Estimates from a network trained on simulations for real and hypothetical materials:

* zinc nickel palladium oxide ZnNiPdO$_4$ (P2/m, monoclinic): ML-r2SCAN+U and HSE06 high-frequency relative permittivity 6.18
* Ca5Bi2Se2S6 (P-3m1): ML-r2SCAN+rVV10 electron effective mass 0.35 m₀
* KLi$_2$PTe$_4$ (I-42m, tetragonal): ML-r2SCAN high-frequency relative permittivity 6.31
* calcium thorium carbide CaTh$_3$C$_6$ (R3c, rhombohedral): ML-r2SCAN B$_0$ 107 GPa
* film of crystalline NbW on a-HfO$_2$: ML-r2SCAN (remark: a learned potential made the glass) ideal work of separation with unrelaxed surfaces 3.01 J/m2
* orthorhombic perovskite barium titanate (100) on a Zr$_9$S$_2$(101) substrate: ML-r2SCAN+rVV10 (remark: this method failed a lab check) ideal work of separation 3.17 J/m2
* rubidium lanthanum yttrium sulfide Rb$_2$LaYS$_4$ (P2/m, monoclinic), (101) surface plane: ML-r2SCAN+rVV10 VBM depth below vacuum 4.60 eV
* Tl$_4$SbN$_3$ (Amm2, orthorhombic), C at the N position: ML-r2SCAN+rVV10 with HSE06 band edges (remark: further charges may be stable) (+1/0) donor level above the valence band 0.28 eV
* neodymium hafnium oxide Nd$_2$Hf$_2$O$_7$ (P2$_1$/m, monoclinic), (20-1) surface plane: ML-r2SCAN (remark: 4f levels left out) VBM depth below vacuum 6.28 eV
* nickel arsenide (10-10) on a strontium titanate (110) substrate: ML-r2SCAN+rVV10 (remark: this method failed a lab check) ideal work of separation 0.63 J/m2
* MnRh4Sn2 (R-3m): ML-r2SCAN plasma frequency 3.81 eV
* junction between Ga$_{0.25}$In$_{0.75}$As and Ge$_{0.75}$Si$_{0.25}$ (substrate: Ge(110)): ML-HSE06 + SOC (remark: this method failed a lab check) valence band discontinuity ΔE$_v$ (positive if higher in In$_{0.75}$Ga$_{0.25}$As) -0.05 eV
* lutetium stannate (110) on a tin dioxide (100) substrate, lattice match 2: ML-r2SCAN+rVV10 (remark: this method failed a lab check) ideal work of separation 1.13 J/m2
* HfTiAg intermetallic (P4/nmm, tetragonal), (001) surface plane: ML-RPBE RPBE adsorption energy of HCOO -1.70 eV
* cesium potassium fluoride CsK$_5$F$_6$ (C2/m, monoclinic): ML-r2SCAN electron effective mass 0.51 m₀
* potassium magnesium sulfide K$_2$Mg$_3$S$_4$ (C222, orthorhombic): ML-r2SCAN+rVV10 static k value 8.4